Estimated by a model fitted to DFT

Compound  System  Method  Migration barrier [eV]
Al2O3  Na_Al-V_Al pair, q = -5, θ-phase  ML-HSE06  2.71